Within ML-r2SCAN meta-GGA, monoclinic SrLaGaZrO6 in #7 is found to have a phonon free energy at 100 K of 56 meV atom⁻¹.
monoclinic MgZrSi2O7 in #5 was studied in ML-r2SCAN meta-GGA, where its phonon free energy at 100 K equals 87 meV atom⁻¹.
Within ML-r²SCAN+rVV10, rhombohedral K3Se4 in #166 is found to have a phonon free energy at 100 K of 12 meV atom⁻¹.
Within ML-r2SCAN meta-GGA, orthorhombic La3ReO8 in #63 is found to have a phonon free energy at 100 K of 56 meV atom⁻¹.
BaFe2GeSe6 in P4/mbm was studied in ML-r²SCAN+rVV10, where its phonon free energy at 100 K equals 20 meV atom⁻¹.
Within ML-r²SCAN+rVV10, rhombohedral BSeCl in #160 is found to have a phonon free energy at 100 K of 58 meV atom⁻¹.
Within ML-r2SCAN meta-GGA, monoclinic Ra2Si3O8 in #14 is found to have a phonon free energy at 100 K of 80 meV atom⁻¹.
Within ML-r2SCAN meta-GGA, Be6ReAg3TeC3O16 in P213 is found to have a phonon free energy at 100 K of 95 meV atom⁻¹.
Within ML-r²SCAN+rVV10, rhombohedral NH4Hg2(YO3)F2 in #146 is found to have a phonon free energy at 100 K of 135 meV atom⁻¹.
Ag2MgSiSe2S2 in C2 was studied in ML-r2SCAN meta-GGA, where its phonon free energy at 100 K equals 29 meV atom⁻¹.
Ra2Mn2OSe2F2 in I4/mmm was studied in ML-r2SCAN meta-GGA, where its phonon free energy at 100 K equals 24 meV atom⁻¹.
Li4(AsO4)(OH) in Pnma was studied in ML-r2SCAN meta-GGA, where its phonon free energy at 100 K equals 98 meV atom⁻¹.
orthorhombic NdRh3O6 in #65 was studied in ML-r2SCAN meta-GGA, where its phonon free energy at 100 K equals 68 meV atom⁻¹.
rhombohedral Sr2C in #166 was studied in ML-r²SCAN+rVV10, where its phonon free energy at 100 K equals 33 meV atom⁻¹.
monoclinic Sc4Ga4O11 in #4 was studied in ML-r2SCAN meta-GGA, where its phonon free energy at 100 K equals 65 meV atom⁻¹.
BaInSi in Imma was studied in ML-r2SCAN meta-GGA, where its phonon free energy at 100 K equals 17 meV atom⁻¹.
Within ML-r2SCAN meta-GGA, triclinic Si2H14C15S3O3 in #2 is found to have a phonon free energy at 100 K of 190 meV atom⁻¹.
Within ML-r2SCAN meta-GGA, orthorhombic FeN4 in #58 is found to have a phonon free energy at 100 K of 103 meV atom⁻¹.
Within ML-r²SCAN+rVV10, Lu3Au3Bi4 in I-43d is found to have a phonon free energy at 100 K of 5 meV atom⁻¹.
cubic NaMnF3 in #221 was studied in ML-r²SCAN+U, where its phonon free energy at 100 K equals 34 meV atom⁻¹.
hexagonal Mo2Al5 in #194 was studied in ML-r2SCAN meta-GGA, where its phonon free energy at 100 K equals 47 meV atom⁻¹.
orthorhombic Mg4Te3Se in #65 was studied in ML-r²SCAN+rVV10, where its phonon free energy at 100 K equals 21 meV atom⁻¹.
Within ML-r2SCAN meta-GGA, Ti2N2S in Immm is found to have a phonon free energy at 100 K of 68 meV atom⁻¹.
Within ML-r²SCAN+rVV10, Sr2Br in R-3m is found to have a phonon free energy at 100 K of 6 meV atom⁻¹.